Properties predicted by machine learning for materials that may not exist.

| formula | space group | functional | remark | result |
|---|---|---|---|---|
| melt-quenched amorphous Hf<sub>0.96</sub>Al<sub>0.04</sub>O<sub>1.251</sub>N<sub>0.486</sub> | - | ML-r2SCAN+rVV10 | a learned potential made the glass | modulus of elasticity in tension 163 GPa |
| V<sub>3</sub>CrPd<sub>2</sub>Au<sub>7</sub>(11-20) | R3m, No. 160 | ML-r2SCAN meta-GGA | - | work function φ 4.75 eV |
| Sc<sub>2</sub>CdTe<sub>4</sub>(101) | Pnma, No. 62 | ML-r2SCAN+rVV10 | - | γ<sub>surf</sub> 0.58 J/m2 |
| hafnium trihydride(10-11) | P6<sub>3</sub>/mmc, No. 194 | ML-r2SCAN meta-GGA | - | γ<sub>surf</sub> 1.03 J/m2 |
| CaCu<sub>2</sub>SnGeS<sub>4</sub> | Cm, No. 8 | ML-r2SCAN meta-GGA | - | high-frequency dielectric constant ε<sub>∞</sub> 10.4 |
| HfAsSe(011) | Immm, No. 71 | an ML model of the study of adsorption in HSE06 (starting from r2SCAN's structures) | - | HSE06 adsorption energy of O 0.56 eV |
| CoSi deposited on CdS(0001) | - | ML-r2SCAN meta-GGA | - | interface energy 1.78 J/m2 |
| Pt(001) on monoclinic tungsten trioxide-type WO<sub>3</sub>(−101) | - | ML-r2SCAN+rVV10 with HSE06 band edges | - | n-SBH 0.11 eV |
| NaCa<sub>8</sub>Co<sub>8</sub>Ag<sub>7</sub>F<sub>48</sub> | Cm, No. 8 | ML-r2SCAN+U | - | effective mass (holes) 18.8 m0 |
| Ba<sub>2</sub>CuSe<sub>3</sub> | P4/mmm, No. 123 | ML-HSE06 hybrid DFT | - | predicted VBM–CBM gap 0.00 eV |
| Cr<sub>10</sub>CuGe | P-3m1, No. 164 | ML-DFT (PBEsol) | - | bulk modulus B 252 GPa |
| Mg<sub>2</sub>Ti<sub>3</sub>O<sub>8</sub>(22-1) | C2/m, No. 12 | ML-r2SCAN meta-GGA | - | γ<sub>surf</sub> 0.92 J/m2 |